At the ML-r²SCAN level, Ag3Tc on amorphous HfO2 (remark: a learned potential made the glass) shows a unrelaxed work of separation of 0.63 J/m².

At the ML-HSE06+SOC level, GaAs0.5625P0.4375/AlP0.75Sb0.25 on Ge(110) (remark: this method failed a lab check) shows a hole barrier from the first layer into the second of 0.20 eV.

At the ML-r²SCAN level, (Zr,Sr)Ox-inserted amorphous SiO2/HfO2 (inserted cations: 75% Zr, 25% Sr) (remark: a learned potential made the glass; this method failed a lab check; the HfO2 is largely crystalline) shows a threshold shift of -0.417 V.

According to an ML model of a dielectric-dependent hybrid+SOC, BiLuO3/BaZrO3 on Sr0.5Pb0.5Hf0.75Sn0.25O3(001) (remark: this method failed a lab check) has a hole barrier from the first layer into the second of 1.26 eV.

According to ML-r²SCAN, ZrVSn2 in I4/mmm has a plasma frequency of 2.73 eV.

At the ML-r2SCAN, quasi-harmonic to first order level, FeCu3 in Pm-3m shows a mean linear thermal expansion at 300 K by r2SCAN of 14.1 10⁻⁶/K.

At the ML-r2SCAN+rVV10 with HSE06 band edges level, rock salt-type NaF(110) with a TiAl(101) overlayer shows an electron barrier of 1.87 eV.

At the ML-r²SCAN level, the HfRu–In2AsP(001) interface shows an interface energy of 0.67 J/m².